These calculated values have been blurred a little, so none is exact

* m-hafnia, Ti-on-Hf substitution next to an Y-on-Hf substitution: approximate HSE06 hybrid DFT transition level above valence band (-1/-2) 4.15 eV
* alpha-aluminum oxide, La-on-Al substitution next to an Y-on-Al substitution: approximate HSE06 hybrid DFT transition level above valence band (+1/0) 0.62 eV